Learned estimates of DFT results for real and hypothetical materials.

ML-r²SCAN predicts that Sr₂IrO₆ [#186] has a plasma frequency ωp of 0.7 eV.

an ML model of a dielectric-dependent hybrid + SOC gives the junction between PbSnO₃ and PbHfₓSn₁₋ₓO₃ (x = 0.25) on SrHf₀.₇₅Sn₀.₂₅O₃(001) (remark: this method failed a lab check) a conduction-band edge of the second layer above that of the first layer of 0.6 eV.

ML-HSE predicts that CsLiCdGeAsO₆ [#2] has a high-frequency dielectric constant of 2.8.

ML-r2SCAN+rVV10 with HSE06 band edges predicts that a Te antisite on the In site in AgIn₅Te₈ [#111] (in the growth that favours it most) (remark: further charges may be stable) has a formation energy with the Fermi level at midgap of 1.2 eV.

ML-r2SCAN+rVV10 predicts that Ba₃Cu₃Bi₂SbTe₉ [#176] (remark: without LO-TO splitting) has a maximum zone-center phonon frequency (no LO-TO splitting) of 170 cm⁻¹.

ML-r2SCAN+rVV10 gives Pd₅B₂(100) (C2/c) on top of Ni₃Sn₄(100) (C2/m) (remark: this method failed a lab check) an interface separation energy of 3.1 J/m2.

ML-r²SCAN predicts that VRuIr₂ [#123] has an estimated band gap of 0.0 eV.

ML-r2SCAN+rVV10 gives the (111) face of double perovskite Ba₂ScSbO₆ a γ_surf of 1.9 J/m2.

ML-r2SCAN+U gives SrCuFeO₃ [#129] an average electron effective mass of 4 mₑ.

ML-r2SCAN+rVV10 with HSE06 band edges gives B₆As(011̄2) (R3̄m) on an InP(110) (F4̄3m) substrate a valence-band edge of the film above that of the substrate of -0.8 eV.

ML-r²SCAN gives Ti₃GaTe₂ [#194] a bulk resistivity at room temperature of 70 micro-ohm cm.

an ML model of a learned potential predicts that amorphous S76La24 oxynitride with 37% N has a density of 4.0 g/cm³.